Surrogate-model predictions

At the estimated r2SCAN+rVV10 level, Cmcm NiB(010) on Fm-3m KCl(110) (remark: this method failed a lab check: work of separation) shows a work of separation W_sep of 0.35 J m⁻².
At the estimated r2SCAN+rVV10 level, orthorhombic Ti6Ge5(010) grown on SiC(110) (F-43m) (remark: this method failed a lab check: work of separation) shows a work of separation W_sep of 2.93 J m⁻².
At the estimated r2SCAN+rVV10 level, trigonal CaMg2N2(10-11) grown on orthorhombic AlInN2(010) [wurtzite (10-10)] shows a work of separation W_sep of 1.31 J m⁻².
At the estimated r2SCAN+rVV10 level, CsCl-type PrMg(100) grown on tetragonal TiSb2(110) shows a work of separation W_sep of 2.29 J m⁻².
According to estimated r2SCAN+rVV10, hexagonal Hf5Si3(10-10) grown on rhombohedral NdAlO3(11-20) (remark: this method failed a lab check: work of separation) has a work of separation W_sep of 2.83 J m⁻².
At the estimated r2SCAN+rVV10 level, orthorhombic Si2N2O(010) grown on tetragonal FeF2(001) shows a work of separation W_sep of 2.4 J m⁻².
According to estimated r2SCAN+rVV10, orthorhombic HfSi2(001) grown on tetragonal InPS4(100) (remark: this method failed a lab check: work of separation) has a work of separation W_sep of 1.05 J m⁻².
At the estimated r2SCAN+rVV10 level, hexagonal Ti2GaC(0001) grown on trigonal SnS2(0001) (remark: this method failed a lab check: work of separation) shows a work of separation W_sep of 4.08 J m⁻².
According to estimated r2SCAN+rVV10, hexagonal Nb2AlC(0001) grown on tetragonal MoSi2(001) has a work of separation W_sep of 4.85 J m⁻².
According to estimated r2SCAN+rVV10, zinc-blende AgI(110) grown on cubic CaF2(111) has a work of separation W_sep of 0.17 J m⁻².
According to estimated r2SCAN+rVV10, P4/nmm TaMoN(001) on C2/m Nb6C5(11-1) has a work of separation W_sep of 2.64 J m⁻².
At the estimated r2SCAN+rVV10 level, face-centered cubic Ni(110) grown on tetragonal AlGaAs2(112) [zincblende (110)] (remark: this method failed a lab check: work of separation) shows a work of separation W_sep of 2.56 J m⁻².